# ML estimates (not first-principles results)

TaTiB2 (space group Pmn21) | ML-r²SCAN | K$_0$: 257 GPa
Y$_2$MgCu$_2$ (space group P4/mbm, No. 127) | ML-r²SCAN | K$_0$: 66 GPa